* Ca2AsWO6 in P2_1/c, monoclinic: ML-r2SCAN+U and HSE06 optical permittivity ε_opt 5.24
* BiYSe3 in P21/m: ML-HSE06, on the structure from r2SCAN+rVV10 ε_∞ (HSE06) 8.6
* Nb3SeI7 in P3m1, trigonal: ML-DFT-r2SCAN optical dielectric constant calculated with r2SCAN 8.0
* Sn9O5F8 in Cc, monoclinic: ML-DFT-HSE06 optical permittivity ε_opt 4.17
* La2NdWO3N3 in P2_1, monoclinic: ML-HSE06, on the structure from r2SCAN ε_∞ (HSE06) 5.64
* SrIn14TcO24 in P-1, triclinic: ML-HSE06, on the structure from r2SCAN optical permittivity ε_opt 4.22
* CuFeO3 in Pbcm, orthorhombic: ML-DFT-HSE06 optical permittivity ε_opt 8.9
* Fr2YNiP11 in Pna2_1, orthorhombic: ML-DFT-r2SCAN optical permittivity ε_opt 7.50
* SrDy2O4 in Pnma, orthorhombic: ML-DFT-r2SCAN optical permittivity ε_opt 3.90
* Cd2Te3O9 in P2_1/c, monoclinic: ML-DFT-HSE06 optical permittivity ε_opt 4.21
* Zr2NbNi2Ag3O10 in Cc, monoclinic: ML-HSE06, on the structure from r2SCAN optical permittivity ε_opt 4.98
* MgCdO2 in P3m1: ML-DFT-HSE06 optical permittivity ε_opt 3.60
* Tl3Pb2PaS6 in C2/m, monoclinic: ML-DFT-r2SCAN optical dielectric constant calculated with r2SCAN 8.3
* Sr8CdAs3I3Br6 in R32, rhombohedral: ML-DFT-HSE06 optical permittivity ε_opt 4.29
* MnSnMoO6 in P42nm: ML-r2SCAN+U and HSE06 optical permittivity ε_opt 6.15
* ZnNiCr4Se8 in P4mm: ML-DFT-r2SCAN optical dielectric constant calculated with r2SCAN 12.7
* Sc10Si2O19 in Pm, monoclinic: ML-DFT-r2SCAN optical permittivity ε_opt 3.88
* Na2CdSiS4 in I-4, tetragonal: ML-r2SCAN and r2SCAN+rVV10 optical permittivity ε_opt 4.05
* InRhF6 in R-3: ML-DFT-HSE06 optical permittivity ε_opt 2.65
* Y2RuPbO8 in Cmmm, orthorhombic: ML-r2SCAN and HSE06 optical permittivity ε_opt 5.88
* NaVF6 in Pc, monoclinic: ML-r2SCAN+U and HSE06 optical permittivity ε_opt 2.24
* Ag2WSe4 in I-42m, tetragonal: ML-DFT-HSE06 optical permittivity ε_opt 6.34
* Eu2RuH6 in Fm-3m, cubic: ML-DFT-r2SCAN optical permittivity ε_opt 5.83
* Mg7Ga16SnGe8N32 in I-42m, tetragonal: ML-DFT-r2SCAN optical dielectric constant calculated with r2SCAN 5.87